Neural-network predictions for real and hypothetical materials:

ML-r²SCAN+rVV10 predicts that amorphous Hf71Ni29 oxide (remark: a learned potential made the glass) has an E_form of -3.34 eV per atom.

ML-r2SCAN meta-GGA predicts that Ga2Fe2CuAgRh2O10 in Cmc21 has a formation energy of -1.34 eV per atom.

ML-r²SCAN+rVV10 predicts that the interface between Ba(110) and N-terminated Ti3AlN(001) (remark: this method failed a lab check) has a work of separation (WoS) of 1.39 J/m2.

ML-HSE06 hybrid DFT gives TlLaCr2O8 in R-3c a predicted band gap of 3.63 eV.

ML-r²SCAN with hybrid band edges predicts that the Ho0.6Zr0.4O1.46N0.16/1L-WSe2 insulator-semiconductor interface (remark: a learned potential made the glass; this method failed a lab check; 4f levels left out) has a conduction band discontinuity (barrier for electrons) of 2.30 eV.

ML-r²SCAN+U predicts that NH4NaMnAs2O7·3H2O in Cc has a formation energy of -1.29 eV per atom.

ML-r2SCAN meta-GGA gives a dilute Ba solute in Pd in Fm-3m a solution energy referenced to the solute's elemental chemical potential of 0.56 eV.

ML-r²SCAN+rVV10 predicts that the (10-10) facet of Ta3Ti2VC6 in P3m1 has a vacuum work function of 3.94 eV.

ML-r2SCAN meta-GGA predicts that NiPd5 in P4/mmm has a resistivity ρ at 300 K of 6.3 micro-ohm cm.

ML-r2SCAN meta-GGA gives a neutral Ag vacancy in AgCdGaSe3 in C2221 (Ag-rich) an energy of formation of 0.75 eV.

ML-r²SCAN+rVV10 gives the (0001) facet of Bi4Se2S in R-3m a surface formation energy of 0.18 J/m2.

ML-r²SCAN+rVV10 gives orthorhombic RuB2(100)/B2 PrHg(100) (remark: this method failed a lab check) a work of interfacial separation of 3.27 J/m2.

ML-r2SCAN meta-GGA gives Dy12FeSnSe23 in I4/mmm a bulk elastic modulus of 69 GPa.

ML-r2SCAN meta-GGA predicts that Nb12Ga3Si2Ge9 in P21/c has a formation energy of -0.48 eV per atom.

ML-r2SCAN meta-GGA gives the (110) surface of Rb2NaP3O9 in P213 an ionization potential of 6.20 eV.

an ML model of the study of adsorption in HSE06 (starting from r²SCAN's structures) predicts that the (0 0 1) facet of BaHo2HfO6 in P-1 has an Ead of O using HSE06 of 2.87 eV.